Estimates, from a fitted model

For each compound: ML-estimated modulus of elasticity [gigapascals]; ML-estimated volume modulus [GPa]; ML-estimated volume per atom [Å³ per atom]; ML-estimated melting temperature [K]
Ti3Si0.37Ge0.63C2 is 320 170 12.16 2461
O15W4Y2 is 71 54 16.41 1430
O7Sc3Ta is 230 170 11.62 2361
Zn2.99Tb0.01Sb2 is 49 51 23.8 899
AsBiNd4O is 90 76 25.7 1840
AsCoTi is 240 170 13.64 1787
Ni0.46Pd0.54 is 170 180 13.13 1577
C5HfNbTiVZr is 430 240 11.32 2924